These calculated values have been blurred a little, so none is exact

β-Ga2O3, N on O's site next to Ti on Ga's site; approximate HSE06; binding energy (positive if they attract) (N_O(+1) + Ti_Ga(+1) → N_O–Ti_Ga(+2)): -0.71 eV
wurtzite AlN [P63mc], substitutional Ca on the Al sublattice; approximate HSE06; +1/0 level, VBM-referenced: 0.46 eV
alpha-Al2O3 [R-3c], C_Al-Hf_Al complex; approximate HSE06; complex binding energy with E_F at mid-gap: 1.04 eV
monoclinic ZrO2 [P21/c], Al on Zr's site next to Ca on Zr's site; approximate HSE06 (remark: the host may rearrange around Al_Zr–Ca_Zr(+1); a lower state of Al_Zr–Ca_Zr(+1) may be missing; the host may rearrange around Al_Zr(+1); the host may rearrange around Ca_Zr(0)); defect-pair binding energy for Al_Zr(+1) + Ca_Zr(0) → Al_Zr–Ca_Zr(+1): 1.66 eV
ZnTe [F-43m], interstitial C atoms with charge 0, zinc-blende; approximate r2SCAN; migration energy (in all three dimensions): 0.54 eV
InGaAs2, diffusing F interstitials in charge state -1, ordered zinc-blende; approximate r2SCAN (remark: The lowest form's or the saddle's largest moves, in the smaller cell and then in HSE06, add up to over 0.8 Å, so HSE06's value is less sure); migration barrier (within the (0 0 1) plane): 0.93 eV
C, substitutional Sn on the C sublattice diffusing with a C vacancy [-2], diamond-cubic; approximate r2SCAN (remark: r2SCAN's barrier changed by -0.90 eV from the smaller supercell to the larger, so it may not be converged in the cell's size); migration barrier (in all three dimensions): 9.81 eV
monoclinic HfO2, Sr_Hf substitutional defect directly beside W on the Hf sublattice; approximate HSE06; position of the 0/-1 level above the VBM: 3.66 eV
c-Si, Pt on Si's site next to interstitial C; approximate HSE06 (remark: Pt_Si–C_i can rearrange into a lower defect; at or just beyond a band edge in HSE06); ε(-1/-2) referenced to the valence band edge: 1.47 eV
3C-SiC [F-43m], substitutional Al on the Si sublattice paired with P in place of one Si atom; approximate HSE06 (remark: Al_Si(0) may not be converged); binding energy of the neutral pair: 2.28 eV
wurtzite GaN [P63mc], Li_Ga-Sc_Ga complex; approximate HSE06; energy of the -1/-2 transition above the valence band top: 1.13 eV
hafnon, HfSiO4, Si-on-Hf substitution next to a vacancy left by a missing O atom; approximate HSE06; pair binding energy at total charge -2: 1.37 eV
zinc-blende GaAs [F-43m], B_Ga-Ga_As pair; approximate HSE06 (remark: B_Ga–Ga_As can rearrange into a lower defect); binding energy associated with B_Ga(0) + Ga_As(+1) → B_Ga–Ga_As(+1): 0.77 eV
Hf0.5Zr0.5O2 in hafnia's polar orthorhombic form, with Hf and Zr in alternate (001) planes, single La atom replacing Hf as a nearest neighbour of Al on the Zr sublattice; approximate HSE06 (remark: the host may rearrange around Al_Zr–La_Hf(+2); the host may rearrange around Al_Zr–La_Hf(+1)); energy of the +2/+1 transition above the valence band top: 1.04 eV
GaP [F-43m], vacancy-assisted N on P sites (with V_P) carrying total charge +1, zinc-blende; approximate HSE06 (remark: At the lowest form or the saddle a carrier is only weakly bound, and spreads over much of the supercell); hopping barrier for long-range diffusion (in all three dimensions): 2.87 eV
h-BN, one H atom in an interstitial position adjacent to a single O atom replacing N; approximate HSE06 (remark: O_N–H_i(+2) is lower with its parts further apart); reaction energy gain for O_N(+1) + H_i(+1) → O_N–H_i(+2): -3.29 eV